According to ML-r²SCAN+rVV10, Zn2InGaCuTe4Se2 (space group C2/m) (remark: without LO-TO splitting) has a highest-frequency Γ mode without LO–TO splitting of 241 cm^-1. According to ML-r2SCAN meta-GGA, Ba2PdAs2O8 (space group C2/m, no. 12) (remark: without LO-TO splitting) has a highest-frequency Γ mode without LO–TO splitting of 884 cm^-1. According to ML-r2SCAN meta-GGA, TiCaF6 (space group P-31c, no. 163) (remark: without LO-TO splitting) has a highest-frequency Γ mode without LO–TO splitting of 665 cm^-1. At the ML-r2SCAN meta-GGA level, RuTeSe (space group P213) (remark: without LO-TO splitting) shows a highest-frequency Γ mode without LO–TO splitting of 255 cm^-1. At the ML-r2SCAN meta-GGA level, CuLaB5O10 (space group Ibam, no. 72) (remark: without LO-TO splitting) shows a highest-frequency Γ mode without LO–TO splitting of 1479 cm^-1. According to ML-r²SCAN+U, Cr2Rb6O7 (space group P2_1/c, no. 14) (remark: without LO-TO splitting) has a highest-frequency Γ mode without LO–TO splitting of 799 cm^-1. According to ML-HSEsol, Ba3BN3 (space group Cmcm, no. 63) (remark: without LO-TO splitting) has a highest-frequency Γ mode without LO–TO splitting of 1572 cm^-1. According to ML-r²SCAN+U, Ge3MnO4 (space group I4/mmm, no. 139) (remark: without LO-TO splitting) has a highest-frequency Γ mode without LO–TO splitting of 585 cm^-1. At the ML-r2SCAN meta-GGA level, Cu2GeSeS2 (space group Cmc21) (remark: without LO-TO splitting) shows a highest-frequency Γ mode without LO–TO splitting of 369 cm^-1. At the ML-PBE0 level, ErNaO2 (space group C2/c, no. 15) (remark: without LO-TO splitting) shows a highest-frequency Γ mode without LO–TO splitting of 536 cm^-1. According to ML-r2SCAN meta-GGA, WAgLaSeO8 (space group Pm, no. 6) (remark: without LO-TO splitting) has a highest-frequency Γ mode without LO–TO splitting of 925 cm^-1. According to ML-r2SCAN meta-GGA, C7H5O2I (space group R-3m) (remark: without LO-TO splitting) has a highest-frequency Γ mode without LO–TO splitting of 3200 cm^-1. At the ML-r2SCAN meta-GGA level, La2PtZn3 (space group Pmm2) (remark: without LO-TO splitting) shows a highest-frequency Γ mode without LO–TO splitting of 183 cm^-1. According to ML-r²SCAN+rVV10, ThCs2I6 (space group Fm-3m, no. 225) (remark: without LO-TO splitting) has a highest-frequency Γ mode without LO–TO splitting of 153 cm^-1. At the ML-r²SCAN+U level, MgNiCo2O6 (space group P-1) (remark: without LO-TO splitting) shows a highest-frequency Γ mode without LO–TO splitting of 670 cm^-1. According to ML-r2SCAN meta-GGA, Al7Ce2 (space group P6/mmm, no. 191) (remark: without LO-TO splitting) has a highest-frequency Γ mode without LO–TO splitting of 373 cm^-1. At the ML-r2SCAN meta-GGA level, SrCoNiP2 (space group I-4m2) (remark: without LO-TO splitting) shows a highest-frequency Γ mode without LO–TO splitting of 356 cm^-1. According to ML-r2SCAN meta-GGA, Na3B5O9·H2O (space group Pca2_1, no. 29) (remark: without LO-TO splitting) has a highest-frequency Γ mode without LO–TO splitting of 3359 cm^-1. At the ML-r²SCAN+U level, Ac2ScVO6 (space group P21/c) (remark: without LO-TO splitting) shows a highest-frequency Γ mode without LO–TO splitting of 702 cm^-1. According to ML-r2SCAN meta-GGA, Ba2RbGeO4F (space group P2/m, no. 10) (remark: without LO-TO splitting) has a highest-frequency Γ mode without LO–TO splitting of 751 cm^-1. At the ML-r2SCAN meta-GGA level, PdCaTeO6 (space group P-31c, no. 163) (remark: without LO-TO splitting) shows a highest-frequency Γ mode without LO–TO splitting of 687 cm^-1. At the ML-HSE06 hybrid DFT level, Ti2PoO6 (space group Pbcn, no. 60) (remark: without LO-TO splitting) shows a highest-frequency Γ mode without LO–TO splitting of 829 cm^-1. At the ML-r2SCAN meta-GGA level, VRhIn2Zn2O9 (space group Cmcm, no. 63) (remark: without LO-TO splitting) shows a highest-frequency Γ mode without LO–TO splitting of 813 cm^-1. According to ML-r2SCAN meta-GGA, V4TiNa2O12 (space group P-3m1, no. 164) (remark: without LO-TO splitting) has a highest-frequency Γ mode without LO–TO splitting of 959 cm^-1.